Compound  Symmetry  Case  Method  Remark  Result
Ga3Sr3P5  P-1, No. 2  neutral vacancy on the P sublattice, P-rich limit  ML-r²SCAN  -  defect formation energy 2.45 eV
Cu3CoLa8O16  Pm, No. 6  -  ML-r²SCAN  -  ε∞ 5.38
Ti5Sn3–AlGaAs2(001) interface  -  -  ML-r²SCAN with HSE06 band edges  this method failed a lab check  barrier height ΦBn 0.86 eV
AuWZrN3 (101) surface  P4mm, No. 99  -  ML-r²SCAN  -  work function φ 4.64 eV
CrSb2As2Pt  Cm  (112) surface  ML-r²SCAN+rVV10  -  work function φ 4.77 eV
SnNb3B2  P63/mmc, No. 194  -  ML-r²SCAN  -  bulk modulus B0 182 GPa
Pa3Te2S2  P4/nbm, No. 125  -  ML-r²SCAN+rVV10  -  estimated band gap 0.00 eV
P63/mmc WS2(0001) on P63/mmc AgCoO2(0001)  -  -  ML-r²SCAN+rVV10 with HSE06 band edges  -  valence band offset ΔEv (positive if lower in AgCoO2) 0.23 eV
Li3Ta(O2)4  I-42m  at 300 K  ML-r²SCAN  -  phonon thermal conductivity of the isotopically pure crystal 2.90 W/mK
Rb3La2AcTe6  R32  -  ML-HSE  -  estimated band gap 2.41 eV
Ga3Hf12Sc2  P-3m1, No. 164  -  ML-GGA-PBEsol  -  intrinsic resistivity at 300 K 121 uOhm cm
amorphous B54Si36Ti5Mo5 oxide  -  -  ML-r²SCAN+rVV10  a learned potential made the glass  formation energy E_f -2.72 eV per atom